Task: estimate the ML-r2SCAN result for AuTc on a-SiO$_2$ (remark: a learned potential made the glass; this method failed a lab check).
Answer: effective work function 4.54 eV

Task: estimate the ML-r2SCAN result for Ag$_3$Ru on a-ZrO$_2$, interfacial oxygen 4.5 nm⁻² (remark: a learned potential made the glass; this method failed a lab check).
Answer: effective work function 5.29 eV

Task: estimate the ML-r2SCAN result for crystalline Ta$_3$WN$_4$ on a-HfSiO$_4$ (remark: a learned potential made the glass; this method failed a lab check).
Answer: effective work function 5.09 eV

Q: What does ML-r2SCAN give for crystalline AgCu on a-HfSiO$_4$ (remark: a learned potential made the glass; this method failed a lab check)?
A: The effective work function is 4.37 eV.

Task: estimate the ML-r2SCAN result for Zr$_3$Ru on a-SiO$_2$ (remark: a learned potential made the glass; this method failed a lab check).
Answer: effective work function 3.60 eV

Q: What does ML-r2SCAN give for Mo$_3$Mn on a-Al$_2$O$_3$ (remark: a learned potential made the glass; this method failed a lab check)?
A: The effective work function is 3.97 eV.

Task: estimate the ML-r2SCAN result for largely disordered BeTa on a-Al$_2$O$_3$, interfacial oxygen 4.5 nm⁻² (remark: a learned potential made the glass; this method failed a lab check).
Answer: effective work function 3.84 eV

Task: estimate the ML-r2SCAN result for crystalline VWN2 on amorphous ZrO2 with 4.5 O/nm² between them (remark: a learned potential made the glass; this method failed a lab check).
Answer: effective work function 4.79 eV

Task: estimate the ML-r2SCAN result for Tl$_3$Y on a-ZrO$_2$, interfacial oxygen 4.5 nm⁻² (remark: a learned potential made the glass; this method failed a lab check).
Answer: effective work function 3.97 eV

Q: What does ML-r2SCAN give for crystalline TaZr on a-Al$_2$O$_3$, interfacial oxygen 4.5 nm⁻² (remark: a learned potential made the glass; this method failed a lab check)?
A: The effective work function is 3.68 eV.

Q: What does ML-r2SCAN give for Tc$_3$Ta on a-SiO$_2$ (remark: a learned potential made the glass; this method failed a lab check)?
A: The effective work function is 4.12 eV.

Task: estimate the ML-r2SCAN result for Ni$_3$Os on a-HfO$_2$, interfacial oxygen 7 nm⁻² (remark: a learned potential made the glass; this method failed a lab check).
Answer: effective work function 5.33 eV

Task: estimate the ML-r2SCAN result for Pt$_3$Tc on a-SiO$_2$ (remark: a learned potential made the glass; this method failed a lab check).
Answer: effective work function 4.96 eV

Task: estimate the ML-r2SCAN result for largely disordered IrPb on a-HfO$_2$, interfacial oxygen 7 nm⁻² (remark: a learned potential made the glass; this method failed a lab check).
Answer: effective work function 5.18 eV

Task: estimate the ML-r2SCAN result for Co$_3$In on a-SiO$_2$ (remark: a learned potential made the glass; this method failed a lab check).
Answer: effective work function 4.09 eV

Task: estimate the ML-r2SCAN result for LaTl on amorphous Al2O3 with 7 O/nm² between them (remark: a learned potential made the glass; this method failed a lab check).
Answer: effective work function 3.74 eV

Q: What does ML-r2SCAN give for Al3In on amorphous HfO2 (remark: a learned potential made the glass; this method failed a lab check)?
A: The effective work function is 3.51 eV.

Task: estimate the ML-r2SCAN result for Al$_3$Sc on a-Al$_2$O$_3$, interfacial oxygen 4.5 nm⁻² (remark: a learned potential made the glass; this method failed a lab check).
Answer: effective work function 3.56 eV

Task: estimate the ML-r2SCAN result for crystalline RhTa on a-Al$_2$O$_3$, interfacial oxygen 4.5 nm⁻² (remark: a learned potential made the glass; this method failed a lab check).
Answer: effective work function 4.59 eV

Q: What does ML-r2SCAN give for TlSn on a-Al$_2$O$_3$ (remark: a learned potential made the glass; this method failed a lab check)?
A: The effective work function is 4.00 eV.

Task: estimate the ML-r2SCAN result for TiN on a-Al$_2$O$_3$ (remark: a learned potential made the glass; this method failed a lab check).
Answer: effective work function 3.43 eV

Task: estimate the ML-r2SCAN result for Nb3La on amorphous HfSiO4 (remark: a learned potential made the glass; this method failed a lab check).
Answer: effective work function 3.71 eV

Q: What does ML-r2SCAN give for crystalline TiGe on a-ZrO$_2$ (remark: a learned potential made the glass; this method failed a lab check)?
A: The effective work function is 3.89 eV.

Q: What does ML-r2SCAN give for InRu on a-ZrO$_2$ (remark: a learned potential made the glass; this method failed a lab check)?
A: The effective work function is 3.97 eV.

Task: estimate the ML-r2SCAN result for crystalline Mo$_3$BeW$_4$ on a-ZrO$_2$, interfacial oxygen 2 nm⁻² (remark: a learned potential made the glass; this method failed a lab check).
Answer: effective work function 4.08 eV

Task: estimate the ML-r2SCAN result for MoTa on a-HfO$_2$ (remark: a learned potential made the glass; this method failed a lab check).
Answer: effective work function 3.80 eV

Q: What does ML-r2SCAN give for W3Ag on amorphous HfSiO4 (remark: a learned potential made the glass; this method failed a lab check)?
A: The effective work function is 4.16 eV.

Task: estimate the ML-r2SCAN result for SrHf on a-SiO$_2$ (remark: a learned potential made the glass; this method failed a lab check).
Answer: effective work function 2.87 eV

Q: What does ML-r2SCAN give for crystalline Ir$_3$NbN$_4$ on a-HfO$_2$, interfacial oxygen 4.5 nm⁻² (remark: a learned potential made the glass; this method failed a lab check)?
A: The effective work function is 5.08 eV.

Task: estimate the ML-r2SCAN result for crystalline Nb$_3$Cr on a-HfO$_2$, interfacial oxygen 2 nm⁻² (remark: a learned potential made the glass; this method failed a lab check).
Answer: effective work function 3.83 eV

Task: estimate the ML-r2SCAN result for CoAg on a-ZrO$_2$ (remark: a learned potential made the glass; this method failed a lab check).
Answer: effective work function 4.10 eV

Q: What does ML-r2SCAN give for Mn$_3$Ta on a-ZrO$_2$, interfacial oxygen 4.5 nm⁻² (remark: a learned potential made the glass; this method failed a lab check)?
A: The effective work function is 4.20 eV.